Machine-learning estimates, not calculations

At the surrogate r2SCAN+rVV10 level, LuPd(110)/KMgH3(110) (remark: this method failed a lab check: work of separation) shows a work of separation of 1.24 J/m².
At the surrogate r2SCAN+rVV10 level, GaSb(110)/AlInAs2(112) [zincblende (110)] shows a work of separation of 1.48 J/m².
According to surrogate r2SCAN+rVV10, TaAs(001)/GeAsSe(001) (remark: this method failed a lab check: work of separation) has a work of separation of 1.82 J/m².
At the surrogate r2SCAN+rVV10 level, YSi(001)/Cu3VS4(110) (remark: this method failed a lab check: work of separation) shows a work of separation of 1.59 J/m².